Estimated by a model fitted to DFT

Within surrogate r²SCAN+rVV10, the Ta2B(101)/Pt3Sn(111) interface (remark: this method has passed no lab check, and failed one on pairs that react) is found to have a work of separation of 4.37 J/m². Within surrogate r²SCAN+rVV10, a MnIr(110)/TaB2(0001) stack is found to have a work of separation of 5.33 J/m². a NbSi2(0001)/Y5Ge3(0001) stack was studied in surrogate r²SCAN+rVV10, where its work of separation equals 2.65 J/m². Within surrogate r²SCAN+rVV10, a MoN(10-10)/Cu2ZnSnSe4(100) stack (remark: this method failed a lab check: work of separation) is found to have a work of separation of 1.66 J/m². a Cu(100)/SrCaGe(101) stack was studied in surrogate r²SCAN+rVV10 (remark: this method failed a lab check: work of separation), where its work of separation equals 1.84 J/m². Immm V3B4(001) on P21/m TaS3(10-1) was studied in surrogate r²SCAN+rVV10, where its work of separation equals 2.17 J/m². a TmIn3(100)/Ti4O5(001) stack was studied in surrogate r²SCAN+rVV10, where its work of separation equals 2.06 J/m². Within surrogate r²SCAN+rVV10, a La2O2S(01-11)/LaBO3(100) stack is found to have a work of separation of 0.91 J/m². Within surrogate r²SCAN+rVV10, a Gd2O3(110)/SiC(110) (F-43m) stack is found to have a work of separation of 2.1 J/m². Within surrogate r²SCAN+rVV10, a NbAs2(10-1)/PdS(110) stack (remark: this method failed a lab check: work of separation) is found to have a work of separation of 1.43 J/m². a SrCuAs(0001)/hexagonal CdS(11-20) stack was studied in surrogate r²SCAN+rVV10, where its work of separation equals 1.39 J/m². Within surrogate r²SCAN+rVV10, Pm-3n W(100) on I-42d CuBS2(101) (remark: this method failed a lab check: work of separation) is found to have a work of separation of 3.26 J/m². a SnS2(0001)/Te(10-10) stack was studied in surrogate r²SCAN+rVV10, where its work of separation equals 0.23 J/m². Within surrogate r²SCAN+rVV10, a SrSb2O6(10-11)/CaSb2O6(10-11) stack is found to have a work of separation of 2.31 J/m². Within surrogate r²SCAN+rVV10, P6/mmm LaGa2(10-12) on P21/m Pt6Si5(001) is found to have a work of separation of 2.65 J/m². Within surrogate r²SCAN+rVV10, the Nb-terminated Nb2AlC(0001)/Ta(110) interface (remark: this method has passed no lab check, and failed one on pairs that react) is found to have a work of separation of 5.45 J/m². a NiSb2(101)/TmTl(111) stack was studied in surrogate r²SCAN+rVV10, where its work of separation equals 2.03 J/m². Within surrogate r²SCAN+rVV10, an YB2(10-10)/TmMg(110) stack is found to have a work of separation of 3.73 J/m². an YB12(111)/Bi(0001) stack was studied in surrogate r²SCAN+rVV10, where its work of separation equals 1.09 J/m². a Fe4N(111)/body-centered cubic W(110) stack was studied in surrogate r²SCAN+rVV10, where its work of separation equals 5.44 J/m². Within surrogate r²SCAN+rVV10, an Ag2SiO3(001)/ZnCO3(10-14) stack is found to have a work of separation of 0.76 J/m². a MnPd(101)/MgSiN2(100) stack was studied in surrogate r²SCAN+rVV10 (remark: this method failed a lab check: work of separation), where its work of separation equals 2.13 J/m². a Bi4Se3(0001)/Sr(0001) stack was studied in surrogate r²SCAN+rVV10, where its work of separation equals 1.95 J/m². Pm-3m CsCl(100) on Fm-3m LiCl(100) was studied in surrogate r²SCAN+rVV10, where its work of separation equals 0.16 J/m².